Surrogate-model predictions

zinc-blende GaAs, Al_Ga-Ga_As complex / ML-estimated HSE06 (remark: shallow levels aren't counted) / +1/0 thermodynamic level (from VBM): 0.15 eV
monoclinic ZrO2 (P21/c), W-on-Zr substitution next to a single N interstitial / ML-estimated HSE06 / binding energy, neutral complex from neutral partners: 2.14 eV
4H-SiC, In on C's site next to Zr on C's site / ML-estimated HSE06 (remark: shallow levels aren't counted) / position of the 0/-1 level above the VBM: 2.06 eV
Al2O3 (C2/m), Bi migration by the interstitial mechanism, θ-phase, charge +5 / ML-r2SCAN / migration barrier: 2.48 eV
β-Ga2O3, extra, interstitial O atom beside a Lu_Ga substitution / estimated HSE06 (remark: shallow levels aren't counted) / energy of the 0/-2 transition above the valence band top: 3 eV
Si-I, nearest-neighbor pair of selenium replacing a silicon atom and substitutional beryllium on the silicon sublattice / ML-HSE06 / binding energy (positive if they attract) (between neutral defects): 3.55 eV
wurtzite AlN, Sn on Al's site next to W on Al's site / ML-HSE06 (remark: shallow levels aren't counted) / energy of the -1/-2 transition below the conduction band bottom: 0.36 eV
baddeleyite-type HfO2, V_Hf-Na_i pair / surrogate HSE06 (remark: shallow levels aren't counted) / location of ε(+2/+1) above the valence band edge: 0.31 eV